Machine-learning estimates, not calculations

1. rutile SnO2, Ta_Sn substitution beside barium at a tin site: ML-estimated HSE06 complex binding energy for total charge -1 1.25 eV
2. α-Ge, interstitial O atom and a single Bi atom replacing Ge on neighbouring sites: ML-HSE06 neutral binding energy 0.01 eV
3. α-Al2O3 (space group R-3c), Ni_i defect adjacent to one K atom in place of a host Al atom: ML-HSE06 (remark: shallow levels aren't counted) -1/-2 thermodynamic level (from VBM) 5.33 eV
4. zinc-blende GaAs (space group F-43m), Fe on Ga's site next to O on As's site: ML-predicted HSE06 (remark: shallow levels aren't counted) transition level above valence band (0/-2) 1.3 eV
5. bulk hexagonal BN, one Al atom in place of a host B atom adjacent to substitutional Y on the B site: surrogate HSE06 (remark: shallow levels aren't counted) thermodynamic charge transition level (-1/-2) from the valence band 4.87 eV
6. tungstenite (WS2) (space group P63/mmc), interstitial Li next to In occupying one W site: ML-HSE06 association energy for In_W(-1) + Li_i(+1) → In_W–Li_i(0) 0.53 eV
7. wurtzite GaN, complex of Hf replacing a Ga atom and a Sn_Ga substitution: ML-estimated HSE06 (remark: shallow levels aren't counted) transition level below conduction band (+2/+1) 0.11 eV
8. TiO2 (space group P42/mnm), Mn interstitial with charge +4, rutile: ML-HSE06 kinetic barrier to long-range diffusion 1.38 eV
9. crystalline InGaZnO4, with Ga and Zn ordered in rows, As_In-Co_i complex: estimated HSE06 (remark: shallow levels aren't counted) transition level above valence band (+3/+2) 1.93 eV
10. quartz (SiO2) (space group P3221), Li on the Si site next to a missing O atom: ML-predicted HSE06 (remark: shallow levels aren't counted) transition level below conduction band (+1/-1) 5.15 eV
11. silicon, complex of copper at a silicon site and an extra, interstitial chlorine atom: ML-HSE06 (remark: shallow levels aren't counted) energy of the +1/0 transition above the valence band top 0.15 eV
12. wurtzite AlN, nearest-neighbor pair of carbon at an aluminum site and arsenic in place of one aluminum atom: surrogate HSE06 (remark: shallow levels aren't counted) transition level above valence band (-1/-3) 4.88 eV
13. monoclinic HfO2 (space group P21/c), Si on O's site next to interstitial N: ML-HSE06 binding energy (positive if they attract) (Si_O(+6) + N_i(+2) → Si_O–N_i(+8)) -1.59 eV
14. GeO2 (space group P42/mnm), migration of interstitial tellurium, rutile, charge +2: ML-predicted HSE06 migration barrier 1.18 eV
15. wurtzite ZnO, nearest-neighbor pair of a Mn atom at an interstitial site and Na in place of one Zn atom: ML-estimated HSE06 stabilization energy of the pair in Na_Zn(-1) + Mn_i(+4) → Na_Zn–Mn_i(+3) 2.5 eV
16. HfZrO4 (space group Pc), Cd substituting for Zr directly beside the H interstitial, an ordered alloy: ML-HSE06 (remark: shallow levels aren't counted) location of ε(+2/+1) above the valence band edge 0.38 eV